Formula, Space group, Case, Theory, Result
Mg31 Ni1 O35 V3, P4/mmm, temp. 300 K, ML-r2SCAN+U, isotopically pure lattice thermal conductivity 34 W/mK
KGd3O2NBr3, Fmmm, at 300 K, ML-r2SCAN, isotopically pure lattice thermal conductivity 1.74 W/mK
ordered AlI2.25Cl0.75, R-3c, temperature: 300, ML-r2SCAN, "lattice contribution to the thermal conductivity at 300 K (directional average, single isotope per element, r2SCAN + BTE) 0.310 W/mK"
Ge1 O1 P1 Rb1, Pca21, -, ML-r2SCAN, "lattice contribution to the thermal conductivity at 300 K (directional average, single isotope per element, r2SCAN + BTE) 1.76 W/mK"
Al2 Ge1 O8 Sb2, F-43m, temp. 300 K, ML-r2SCAN, isotopically pure lattice thermal conductivity 5.3 W/mK
As1 Ga1 S4, I-4, -, ML-r2SCAN+rVV10, "lattice contribution to the thermal conductivity at 300 K (directional average, single isotope per element, r2SCAN + BTE) 5.6 W/mK"
Cr1 O2 Sr1, Cmcm, temp. 300 K, ML-r2SCAN, isotopically pure lattice thermal conductivity 8.6 W/mK
CdNbF7, P21/m, at 300 K, ML-r2SCAN, isotopically pure lattice thermal conductivity 1.01 W/mK
Ac4SiS8, F-43m, -, ML-r2SCAN+rVV10, "lattice contribution to the thermal conductivity at 300 K (directional average, single isotope per element, r2SCAN + BTE) 2.13 W/mK"
Sr3MgHf2O8, C2/c, at 300 K, ML-r2SCAN, isotopically pure lattice thermal conductivity 2.28 W/mK
NaAlSi, F-43m, -, ML-r2SCAN, "lattice contribution to the thermal conductivity at 300 K (directional average, single isotope per element, r2SCAN + BTE) 9.3 W/mK"
O1 Pb4 S3, Pmm2, temperature: 300, ML-r2SCAN+rVV10, "lattice contribution to the thermal conductivity at 300 K (directional average, single isotope per element, r2SCAN + BTE) 1.26 W/mK"